Please note that all values here are machine-learned estimates of the indicated method's results, not actual calculations or measurements. Some random noise has been added.

Based on surrogate DFT (r2SCAN), the best-site segregation energy for substitutional Sn on the Si site located at the Si(111)/ErAu boundary (remark: an idealized interface) is estimated at -0.6 eV.
The predicted dopant segregation energy (positive if the dopant prefers the semiconductor interior to every interface site) for an interface between Nb₅Si₃ and SiGe(001) containing the Mg_Si substitutional defect (remark: an idealized interface), using surrogate DFT (r2SCAN), is -1.61 eV.
For the dopant segregation energy of Bi on a host lattice site located at the SiGe(001)/Cr₃Si (A15) boundary (remark: an idealized interface), surrogate DFT (r2SCAN) yields -0.8 eV.
Method: surrogate hybrid DFT (HSE06); property: binding energy E_b (positive means attraction) for neutral pair from neutral constituents; structure: Cd on Si's site next to Zn on Si's site in diamond cubic Si (Fd-3m); value: 1.2 eV.
Density functional theory with surrogate DFT (r2SCAN) puts the dopant segregation energy for an interface between Er₅Si₃ (Mn5Si3 type) and SiGe(001) containing In at a site normally held by Si (remark: an idealized interface) at -1.5 eV.
Here the pairing energy (neutral pair from neutral constituents, energy cost of separating the pair) for a Co–Mn defect pair (Co_Mo–Mn_i) in 2H-MoS2 is given by surrogate hybrid DFT (HSE06) as 2.0 eV.
Q: What is the surrogate DFT (r2SCAN) dopant segregation energy (best interface site relative to the semiconductor interior, negative if the interface is preferred) for the Na interstitial where Zr₅Ge₃ meets Si(110) (remark: an idealized interface)? A: about -0.9 eV.
The surrogate DFT (r2SCAN) value of the interfacial segregation energy for an extra Au atom between lattice sites placed at the Na-on-Si(110) interface (remark: an idealized interface) is -2.8 eV.
The short answer is that the surrogate hybrid DFT (HSE06) pairing energy (neutral pair from neutral constituents, positive = bound) for Li_{i}–Y_{Ti} in anatase titania (I4_1/amd) is 3.12 eV.
The surrogate DFT (r2SCAN) functional places the interface segregation energy (referenced to the dopant inside the semiconductor, negative if the best interface site attracts it) for interstitial Co at the interface of Si(110) with an overlayer of NiGe (remark: an idealized interface) at -1.7 eV.
System: the Al(001)/Al₂O₃(0001) (corundum type) interface after the addition of 6.1e14 Ti atoms per square centimetre (remark: this method failed a lab check: a work of adhesion's change between two substrates); functional: surrogate r2SCAN+rVV10; relaxed separation energy per unit area: 1.9 J m-2.
